# A fitted model's guesses for possibly hypothetical materials (not simulated directly)

When Sr2Ca4La9Ru3 (C2/m) is calculated with ML-r2SCAN meta-GGA, the current spin polarization is -2 %.
We ran ML-r2SCAN+rVV10 on CoSi2(111) [Fm-3m]/Cs2GeF6(110) [Fm-3m] and found that its interfacial dipole energy is 1.47 eV.